Machine-learning estimates, not calculations

compound, method, remark, W_sep [J/m²]
R-3m RbSmSe2(10-14) on Fm-3m KCl(110), ML-estimated r²SCAN+rVV10, -, 0.39
P6/mmm AlB2(10-11) on P-31c Ti6O(0001), ML-estimated r²SCAN+rVV10, -, 4.68
CrSb (10-10)/CaSe (100), ML-estimated r²SCAN+rVV10, this method failed a lab check: work of separation, 0.32
Sr3GaN3 (0001)/BiI3 (0001), ML-estimated r²SCAN+rVV10, -, 0.49
trigonal SiO2 (10-10)/FeP2 (001), ML-estimated r²SCAN+rVV10, -, 2.77
Mo2C (010)/RhSi (110), ML-estimated r²SCAN+rVV10, -, 3.78
AgGaSe2 (101)/MgH2 (110), ML-estimated r²SCAN+rVV10, -, 0.81
Cd (0001)/YTaO4 (010) (M′-fergusonite structure) interface, ML-estimated r²SCAN+rVV10, this method failed a lab check: a work of adhesion's change between two substrates, 0.5
CrO2 (100)/DyCl3 (010), ML-estimated r²SCAN+rVV10, this method failed a lab check: work of separation, 0.45
NbFeSb (110)/ZnV2O6 (001), ML-estimated r²SCAN+rVV10, -, 1.39
Li (110)/Sr-terminated SrZrO3 (010) (orthorhombic perovskite structure) interface, ML-estimated r²SCAN+rVV10, this method failed a lab check: a work of adhesion's change between two substrates, 0.92
InI (010)/ZnGa2S4 (100), ML-estimated r²SCAN+rVV10, -, 0.23
ZrTe (10-10)/LuS (100), ML-estimated r²SCAN+rVV10, -, 1.18
MoP (10-10)/AgI (100), ML-estimated r²SCAN+rVV10, this method failed a lab check: work of separation, 0.61
FePt (101)/Mo2B (101), ML-estimated r²SCAN+rVV10, -, 3.84
SmRh (111)/Pt2B (0001), ML-estimated r²SCAN+rVV10, -, 3.58